| formula | space group | theory | plasma frequency [eV] |
|---|---|---|---|
| Sr4PdAg3 | Pmm2 | ML-r2SCAN | 3.91 |
| CaCu4Ga8 | Pnn2 | ML-r2SCAN | 5.28 |